Surrogate-model predictions for possibly hypothetical materials (not calculations):

We ran ML-r2SCAN meta-GGA on amorphous SiAlTaOxNy (Si:Al:Ta = 47:28:25, O:N = 85:15) (remark: a learned potential made the glass) and found that its formation energy is -2.63 eV atom⁻¹. When amorphous Al2O3–SrO (65.3 mol% Al2O3, 34.7 mol% SrO) is calculated with ML-r2SCAN meta-GGA (remark: a learned potential made the glass), the formation energy is -3.18 eV atom⁻¹. When amorphous Ga₀.₄₄As₀.₅₆ is calculated with ML-r²SCAN+D3 (remark: a learned potential made the glass), the formation energy is -0.41 eV atom⁻¹. We ran ML-r2SCAN meta-GGA on amorphous Mg57Al43 oxynitride with 39% N (remark: a learned potential made the glass) and found that its formation energy is -2.13 eV atom⁻¹.